Surrogate-model predictions

compound & functional & remark & work of separation [J/m²] \\
\hline
NiS(11$\bar{2}$0)/AuZn(111) stack & ML-predicted r2SCAN+rVV10 & - & 1.44 \\
Au(100)/PtAs$_{2}$(100) stack & ML-predicted r2SCAN+rVV10 & this method failed a lab check: work of separation & 2.05 \\
Pt$_{2}$Si(112)/RuAl(110) stack & ML-predicted r2SCAN+rVV10 & - & 3.65 \\
R-3m Sb(0001) on I4/m Zr5Te4(100) & ML-predicted r2SCAN+rVV10 & - & 0.4 \\